Machine-learning estimates, not calculations

Fm-3m ThN(100)/Pnma NiGe(011) interface by surrogate r2SCAN+rVV10 → work of separation 2.14 J/m²
Pm-3m ScPt(110)/Pnnm In4Te3(010) interface by surrogate r2SCAN+rVV10 (remark: this method failed a lab check: work of separation) → work of separation 0.83 J/m²
P4/mmm TiAl(001) on Im-3m Fe(110) by surrogate r2SCAN+rVV10 → work of separation 5.2 J/m²
P4/mbm Nb3B2(110)/Pa-3 PdSb2(110) interface by surrogate r2SCAN+rVV10 → work of separation 3.49 J/m²